Surrogate-model predictions

alpha-Al2O3, Ba occupying one Al site as a nearest neighbour of Ge substituting for Al by surrogate HSE06 (remark: shallow levels aren't counted) → transition level above valence band (-2/-4) 8.01 eV
4H-SiC, Pt on Si's site next to interstitial Ni by ML-estimated HSE06 (remark: shallow levels aren't counted) → thermodynamic charge transition level (-1/-2) from the valence band 2.58 eV
wurtzite GaN (P63mc), Be_i-K_i complex by ML-predicted HSE06 → defect-pair binding energy for Be_i(+2) + K_i(+1) → Be_i–K_i(+3) -0.72 eV
In0.5Ga0.5As, with In and Ga in alternate (001) planes (the real alloy is mostly random), first-neighbour pair formed by substitutional Sc on the Ga site and Ca on the Ga sublattice by surrogate HSE06 → stabilization energy of the pair in Ca_Ga(-1) + Sc_Ga(0) → Ca_Ga–Sc_Ga(-1) -0.06 eV
monoclinic HfO2, complex of a C atom occupying an O site and a P atom occupying a Hf site by ML-estimated HSE06 → energy lowering upon pairing, C_O(-2) + P_Hf(+1) → C_O–P_Hf(-1) 2.57 eV
sinoite (Si2N2O), complex of zinc on the silicon site and zinc at a silicon site by ML-estimated HSE06 → binding energy of the pair in charge state -2 -0.02 eV
zinc-blende GaAs, extra, interstitial carbon atom next to interstitial hydrogen by surrogate HSE06 → energy released by the reaction C_i(-1) + H_i(+1) → C_i–H_i(0) 1.87 eV
cubic BAs (F-43m), substitutional Ga on the B site and substitutional S on the As site side by side by ML-predicted HSE06 → binding energy associated with Ga_B(0) + S_As(-1) → Ga_B–S_As(-1) 0.61 eV